Learned estimates of DFT results for possibly hypothetical materials (not first-principles results):

[ML-r²SCAN+rVV10 and HSE06] Cl6Cs2Mo (#225): high-frequency dielectric constant ε∞ = 3.09
[ML-r²SCAN+rVV10 with HSE06 band edges] CdMg2Se4Zn (#121), Li_Cd defect, at the chemical potential limit most favorable to the defect (remark: further charges may be stable): defect formation energy with EF halfway between the VBM and CBM = 0.27 eV
[ML-r2SCAN] Mn4Co5Sb4 (I4/m): bare plasma frequency ωpl = 2.83 eV
[ML-r²SCAN with HSE06 band edges] As2Ca2O7 (#74), Tm_Ca defect, at the chemical potential limit most favorable to the defect (remark: further charges may be stable): defect formation energy with EF halfway between the VBM and CBM = -0.51 eV
[ML-r2SCAN] ZnSe(001)/TaRu interface: interface energy E_int = 0.79 J m⁻²
[ML-HSE06] Pt3SeS2 (C2/c): estimated band gap = 1.40 eV
[ML-r2SCAN] Ba2HgSi (Fm-3m), (111) surface: ionization potential (IP) = 2.34 eV
[ML-r2SCAN] In4Pt3 (#166): formation energy per atom = -0.58 eV/atom
[ML-r²SCAN+rVV10] Ga15Ge64Se21 glass (remark: a learned potential made the glass): Young's modulus E = 70 GPa
[ML-r²SCAN with HSE06 band edges] 4H-SiC(000-1)/Ti interface (remark: this method failed a lab check): electron Schottky barrier = 0.65 eV
[ML-r2SCAN] amorphous Cr42La41Al17 oxide (remark: a learned potential made the glass): dielectric constant κ (static) = 16.6
[ML-r²SCAN+rVV10] CuLiN4P2 (310) surface (#82): surface energy per unit area = 2.30 J m⁻²
[ML-r²SCAN+rVV10] O7Ti2W (#2): bulk modulus B = 137 GPa
[ML-r²SCAN+rVV10] rock salt-type LiCl(001)/Y(0001) interface (remark: this method failed a lab check): work of separation = 0.46 J m⁻²
[ML-r2SCAN] amorphous Si77Mg23 oxynitride with 45% N (remark: a learned potential made the glass): dielectric constant κ (static) = 7.6
[ML-r2SCAN] amorphous Fe58Ni20B22 (remark: a learned potential made the glass; the modulus is about 15% above a fully relaxed glass's): Young's modulus E = 168 GPa
[ML-r2SCAN] Nd4O12Ti3 (#148): electronic contribution to the dielectric constant from r2SCAN = 5.44
[ML-r²SCAN+rVV10] CoCsO4P (#62): shear modulus μ = 21.0 GPa
[ML-HSE06+SOC] InAs1−xPx (x = 0.9375)/InxAl1−xAs (x = 0.6875) interface, pseudomorphic on InP(001) (remark: this method failed a lab check): ΔEc (In0.6875Al0.3125As relative to InAs0.0625P0.9375) = 0.00 eV
[ML-r²SCAN+rVV10] BrNSr2 (#166): formation energy per atom = -1.57 eV/atom
[ML-HSE06 on a learned potential's paths] In31MoO32 (#107), vacancy-mediated Mo self-diffusion, ion charge: 2, path: the easiest: migration energy barrier = 3.02 eV
[ML-r²SCAN with HSE06 band edges] HgMg3S4 (#31), Cr_Mg defect (remark: further charges may be stable): (0/-) level relative to the valence band maximum = 2.92 eV
[ML-r2SCAN] Na3V3Co2Ni3O15 (P-1), (100) surface: surface energy per unit area = 0.86 J m⁻²
[ML-r2SCAN] LaSc3Mg4 (P4/mmm): bare plasma frequency ωpl = 2.89 eV